| Formula | Symmetry | Theory | Electron effective mass [electron masses] |
|---|---|---|---|
| SrFe(SO₄)₂ | P1̄ | ML-r2SCAN+U | 26 |